Estimates for ideal, clean interfaces

Nb$_3$Ge(100)/Ni$_2$Si(100) interface | surrogate r2SCAN+rVV10 | work of separation: 4.68 J m-2
B$_6$O(10$\bar{1}$1)/TlSbTe$_2$(0001) interface | surrogate r2SCAN+rVV10 | work of separation: 1 J m-2
monoclinic MoO$_2$(010)/Sb$_2$Te$_2$Se(0001) interface | surrogate r2SCAN+rVV10 (remark: this method failed a lab check: work of separation) | work of separation: 0.27 J m-2
TiSb$_2$(110)/NdSb(100) interface | surrogate r2SCAN+rVV10 | work of separation: 1.07 J m-2